These calculated values have been blurred a little, so none is exact.

Note that the approximate HSE06 partition energy (inside In0.25Ga0.75N less inside GaN) for Mg incorporated on Ga or In sites at the In0.25Ga0.75N/GaN(0001) heterojunction interface (2.85 x 10^14 cm^-2) is about 0.03 eV.
If approximate r²SCAN is used for the Si0.5Ge0.5/Si(110) heterojunction with Cl incorporated interstitially at the interface (1.19 x 10^14 cm^-2) (remark: the alloy is an ordered stand-in), the resulting partition energy (inside Si0.5Ge0.5 less inside Si) is -0.25 eV.
The partition energy (inside In0.5Ga0.5As less inside InP) for S incorporated on As or P sites at the In0.5Ga0.5As/InP(001) heterojunction interface (1.43 x 10^14 cm^-2), according to approximate HSE06, is -0.01 eV.
Approximate r²SCAN partition energy (inside Si0.75Ge0.25 less inside Si) for a substitutional Mg impurity (Ge or Si site) at the Si0.75Ge0.25-on-Si(110) interface (1.19 x 10^14 cm^-2) (remark: another sort of site lies lower; the alloy is an ordered stand-in): -0.08 eV.
As for the GaP/Si(001) heterojunction with O incorporated interstitially at the interface (1.69 x 10^14 cm^-2), the partition energy (inside GaP less inside Si) with approximate HSE06 comes out at 1.39 eV.
The approximate HSE06 data give the partition energy (inside Ge less inside Si) for P_Ge or P_Si at the Ge/Si(111) interface (1.95 x 10^14 cm^-2) as 0.40 eV.
Property: partition energy (inside Si0.5Ge0.5 less inside Si); system: the Si0.5Ge0.5/Si(111) heterojunction with F incorporated interstitially at the interface (1.95 x 10^14 cm^-2) (remark: the alloy is an ordered stand-in); approximate HSE06 value: 0.07 eV.
The short answer is that the approximate r²SCAN partition energy (inside Al0.25Ga0.75N less inside GaN) for interstitial H at the Al0.25Ga0.75N/GaN(0001) interface (2.85 x 10^14 cm^-2) is about 0.1 eV.
For a system consisting of N in place of Ge or Si at the interface of Ge on Si0.25Ge0.75(001) (1.59×10¹⁴ per cm²) (remark: another sort of site lies lower; the alloy is an ordered stand-in), the approximate HSE06 partition energy (inside Ge less inside Si0.25Ge0.75) is 0.25 eV.
In the approximate r²SCAN description of a substitutional In impurity (Ge or Si site) at the Si0.75Ge0.25-on-Si(110) interface (1.19 x 10^14 cm^-2) (remark: the alloy is an ordered stand-in), the partition energy (inside Si0.75Ge0.25 less inside Si) is -0.12 eV.
In this work, the partition energy (inside Al0.25Ga0.75As less inside GaAs) for phosphorus substituted for arsenic at the interface of Al0.25Ga0.75As grown on GaAs(001) (1.56 x 10^14 cm^-2) at the approximate HSE06 level is -0.09 eV.
The partition energy (inside Al0.25Ga0.75As less inside GaAs) that approximate HSE06 assigns to In incorporated on Al or Ga sites at the Al0.25Ga0.75As/GaAs(001) heterojunction interface (1.56 x 10^14 cm^-2) is about 0.2 eV.
The approximate HSE06 functional places the partition energy (inside In0.5Al0.5P less inside In0.5Ga0.5P) for Mg replacing Al, Ga or In at the interface of In0.5Al0.5P grown on (001) In0.5Ga0.5P (1.55 x 10^14 cm^-2) at about 0.19 eV.
According to approximate r²SCAN, the partition energy (inside Ge less inside Si) for Bi_Ge or Bi_Si at the Ge/Si(111) interface (1.95 x 10^14 cm^-2) equals about 0.2 eV.
Within the approximate r²SCAN approximation, the partition energy (inside Ge less inside Si0.25Ge0.75) for interstitial Na at the Ge/Si0.25Ge0.75(001) interface (1.59 x 10^14 cm^-2) (remark: the alloy is an ordered stand-in) takes the value about 0.0 eV.
